Surrogate-model predictions

Formula; Case; Functional; Remark; Result
Hf0.5Zr0.5O2 in hafnia's polar orthorhombic form, with Hf and Zr in alternate (001) planes; Ge occupying one Hf site paired with Mg occupying one Zr site at nearest-neighbour distance; ML-predicted HSE06; shallow levels aren't counted; location of ε(-2/-4) above the valence band edge 4.5 eV
wurtzite ZnO; complex of the As_Zn substitutional defect and the Cu-on-Zn substitution at nearest-neighbour separation; ML-HSE06; -; binding energy associated with As_Zn(+2) + Cu_Zn(0) → As_Zn–Cu_Zn(+2) 0.36 eV